Predictions of a model fitted to DFT for real and hypothetical materials:

According to ML-r²SCAN with HSE06 band edges, bismuth-site tellurium (Te_Bi) in DyBi2O4I [P4/mmm, no. 123] (remark: further charges may be stable; 4f levels left out) has a transition level above valence band (+1/0) of 1.97 eV. At the ML-r²SCAN+rVV10 level, SiBaYON glass (31.9 at.% Si, 6.7 at.% Ba, 3.4 at.% Y, 23.2 at.% O and 34.8 at.% N) (remark: a learned potential made the glass) shows a density of 3.61 g/cm³. At the ML model of a dielectric-dependent hybrid + SOC level, KNbO3/Ba0.5Sr0.5Hf0.25Ti0.75O3 on LaScO3(001) (remark: this method failed a lab check) shows a hole barrier from the first layer into the second of 0.09 eV. At the ML model of a dielectric-dependent hybrid + SOC level, the CaZrO3/NaNbO3 heterojunction on a (001) NaNbO3 substrate (remark: this method failed a lab check) shows an electron barrier from the first layer into the second of -2.54 eV. At the ML-r2SCAN level, NaSm3Ti2Sb2S14 [P2/c, no. 13] shows a mean lattice thermal conductivity with one isotope of each element at 300 K by the Boltzmann equation in r2SCAN of 0.85 W/(m K). At the ML-r²SCAN+rVV10 level, Ti2Te3S [Pm, no. 6] shows a shear modulus of 19.3 GPa. At the ML-r2SCAN level, YRh2Bi2 [Pmmn, no. 59] shows a bulk modulus of 100 GPa. At the ML-r2SCAN level, ScTl [Pm-3m] shows an estimated band gap of 0.00 eV. At the ML model of a dielectric-dependent hybrid + SOC level, the β-Ga0.5Al1.5O3/β-Al1.25In0.25Ga0.5O3 heterojunction on a (−201) β-AlGaO3 substrate (remark: this method failed a lab check) shows an electron barrier from the first layer into the second of -0.52 eV. According to ML-r²SCAN+rVV10, Ba2Ni2HgIr2S8 [P3m1, no. 156] (calculated at 300 K) has an isotopically pure lattice thermal conductivity of 1.81 W/(m K). At the ML-r²SCAN+rVV10 with HSE06 band edges level, the interface between CuZn (110) and AlN (10−10) (wurtzite type) shows an electron barrier of 3.08 eV. According to ML-r²SCAN with HSE06 band edges, a Sc5Si3/c-BN (001) stack (remark: this method failed a lab check) has an electron barrier of 3.20 eV. According to an ML model of a learned potential, amorphous Si49La46Ti5 oxynitride with 33% N has a density of 4.73 g/cm³. At the ML-r²SCAN with HSE06 band edges level, a Cu2Sb/3C-SiC (001) stack (remark: this method failed a lab check) shows an electron barrier of 0.39 eV. According to ML-r²SCAN+rVV10, Ca4Zn2Co3C9 [P-1] has an estimated band gap of 0.00 eV. According to ML-HSE06, hafnium-site niobium (Nb_Hf) in LiHfAsO4 [I-4, no. 82] (remark: further charges may be stable) has a transition level above valence band (+1/0) of 2.54 eV.